# ML estimates for known or invented materials (not simulated directly)

Calculations on NbAg15 (space group P-6m2) with ML-DFT (r2SCAN) yield a R(450 nm) of 71.6 %. With ML-DFT (r2SCAN), we obtain for YbSrGa4 (space group P-6m2) a R(450 nm) of 54.2 %. Calculations on CaSrWSn (space group #216) with ML-DFT (r2SCAN) yield a R(450 nm) of 49.4 %. Calculations on Ta8CN7 (space group #225) with ML-DFT (r2SCAN) yield a R(450 nm) of 85.6 %. Calculations on Fe8CO3W3 (space group #166) with ML-DFT (r2SCAN) yield a R(450 nm) of 49.0 %. Calculations on La2Zn18Pd5Pt2 (space group #166) with ML-DFT (r2SCAN) yield a R(450 nm) of 53.4 %. Calculations on LaY2Si2Te (space group #59) with ML-DFT (r2SCAN) yield a R(450 nm) of 37.8 %. With ML-DFT (r2SCAN), we obtain for BaRu4Ge12 (space group #204) a R(450 nm) of 51.9 %. Calculations on Rh4Al (space group #71) with ML-DFT (r2SCAN) yield a R(450 nm) of 69.1 %. With ML-DFT (r2SCAN), we obtain for BaLaAg2Zn2 (space group #164) a R(450 nm) of 55.2 %. Calculations on PuSe (plutonium selenide) (space group #187) with ML-DFT (r2SCAN) yield a R(450 nm) of 25.1 %. Calculations on Ni4SeBe3 (space group #25) with ML-DFT (r2SCAN) yield a R(450 nm) of 48.0 %. With ML-DFT (r2SCAN), we obtain for La2Pt3SbGe4 (space group #115) a R(450 nm) of 50.6 %. Calculations on La2RhZn10 (space group #2) with ML-DFT (r2SCAN) yield a R(450 nm) of 57.3 %. Calculations on Ni3TiRh2 (space group #99) with ML-DFT (r2SCAN) yield a R(450 nm) of 64.2 %. With ML-DFT (r2SCAN), we obtain for MnPt9Cu2 (space group #123) a R(450 nm) of 65.1 %. Calculations on ScSi5B6Mo12 (space group #64) with ML-DFT (r2SCAN) yield a R(450 nm) of 51.1 %. Calculations on TiRh3Zn2 (space group P-3m1) with ML-DFT (r2SCAN) yield a R(450 nm) of 53.7 %. With ML-DFT (r2SCAN), we obtain for SrMg4Pt2 (space group #136) a R(450 nm) of 58.5 %. With ML-DFT (r2SCAN), we obtain for ordered Ge0.6Sn0.4 (space group #113) a R(450 nm) of 47.0 %. Calculations on TbScAs (space group #194) with ML-DFT (r2SCAN) yield a R(450 nm) of 34.4 %. With ML-DFT (r2SCAN), we obtain for Zr2TiPd2 (space group #71) a R(450 nm) of 50.3 %. Calculations on La3Zn2C (space group P4132) with ML-DFT (r2SCAN) yield a R(450 nm) of 53.2 %. Calculations on Ca2Pd4ZnGa3 (space group #115) with ML-DFT (r2SCAN) yield a R(450 nm) of 57.1 %. Calculations on EuZn2Sn2RuW (space group #12) with ML-DFT (r2SCAN) yield a R(450 nm) of 48.9 %. With ML-DFT (r2SCAN), we obtain for In5Zn2Al4 (space group C2/m) a R(450 nm) of 87.5 %. With ML-DFT (r2SCAN), we obtain for Mg2Ni2Al3 (space group #12) a R(450 nm) of 55.9 %. With ML-DFT (r2SCAN), we obtain for ZnBiAs (space group #1) a R(450 nm) of 58.5 %. With ML-DFT (r2SCAN), we obtain for CoPt5As (space group P4/mmm) a R(450 nm) of 62.0 %. Calculations on YCo2Ge (space group #166) with ML-DFT (r2SCAN) yield a R(450 nm) of 46.9 %. With ML-r2SCAN+rVV10, we obtain for BaCa3La8Au4 (space group #4) a R(450 nm) of 56.7 %. With ML-DFT (r2SCAN), we obtain for Ba2Mg12In5 (space group R-3m) a R(450 nm) of 75.4 %.